Estimated by a model fitted to DFT

compound & theory & interfacial work of separation [J/m²] \\
\hline
cubic sodium iodide (100)/orthorhombic Si$_2$CN$_4$(100) interface & estimated r2SCAN+rVV10 & 0.49 \\
cubic BaNbO$_3$(100)/cubic copper(111) interface & estimated r2SCAN+rVV10 & 1.44 \\